cubic Mo3Ge (111)/rhombohedral BaTiO3 (11-20)
functional: ML-r2SCAN+rVV10
remark: this method failed a lab check
interfacial work of separation: 1.99 J/m^2

SnS2 (Fdd2), sulfur antisite on the tin site
functional: ML-r2SCAN+rVV10 with HSE06 band edges
remark: further charges may be stable
(0/1−) charge transition level above the VBM: 2.08 eV